Machine-learning estimates for real and hypothetical materials (not simulated directly)

| crystal | symmetry | functional | ρ(300 K) [uOhm cm] |
|---|---|---|---|
| HoCuSb2 | P4/nmm | ML-r2SCAN | 21.3 |